According to ML-r2SCAN with HSE06 band edges, WGe₂/Ge(111) (remark: this method failed a lab check) has an electron barrier of 0.7 eV. According to ML-r2SCAN with HSE06 band edges, Ta₂B/InP(001) (remark: this method failed a lab check) has an electron barrier of 0.4 eV. According to ML-r2SCAN with HSE06 band edges, PtTe/GaN(0001) (remark: this method failed a lab check) has an electron barrier of 0.5 eV. According to ML-r2SCAN with HSE06 band edges, HfB₂/Si(001), with Sb segregation (remark: this method failed a lab check) has an electron barrier of 0.3 eV. According to ML-r2SCAN with HSE06 band edges, TaNi₃/GaP(001) (remark: this method failed a lab check) has an electron barrier of 1.2 eV. At the ML-r2SCAN with HSE06 band edges level, Pt₅Ga₃/CdTe(001) (remark: this method failed a lab check) shows an electron barrier of 0.4 eV. At the ML-r2SCAN with HSE06 band edges level, MgIr₂/6H-SiC(0001) (remark: this method failed a lab check) shows an electron barrier of 1.1 eV. At the ML-r2SCAN with HSE06 band edges level, NbCr₂/InP(001) (remark: this method failed a lab check) shows an electron barrier of 0.4 eV.